formula	space group	system	theory	remark	result
sodium platinum selenide Na₂PtSe₂	Cmc2₁	substitutional C impurity at the Se site (C_Se)	ML-HSE06	further charges may be stable	(0/−) CTL above the VBM 1.69 eV
lithium vanadium molybdenum oxide Li₃VMoO₇	P1	-	ML-HSE06	-	ε_∞ 3.16
intermetallic Mg₅Ag₂	Ibam	interstitial Mg (Mgᵢ) diffusion, path: the easiest	ML-r²SCAN on a learned potential's paths	-	diffusion energy barrier 0.16 eV
TiFeNiPd4Pt9	P4mm	-	ML-r²SCAN	-	estimated band gap 0.00 eV
calcium bismuth phosphide Ca₃BiP₃	Pnma	-	ML-r²SCAN	-	ε_s 22.3
Se solute in Ru at 600 K	-	-	ML-r²SCAN	-	free energy change per solute atom on segregation from the bulk to grain boundaries -1.23 eV
Si-B-O-N glass (cation ratio Si:B = 88:12, N/(N+O) = 0.25)	-	-	ML-r²SCAN with HSE06's shift	a learned potential made the glass; this method failed a lab check	estimated Tauc gap 5.61 eV
H₃₂C₂₉N₂O₁₀(001) surface	Pban	from the bulk band edges	ML-HSE06	-	IP 6.02 eV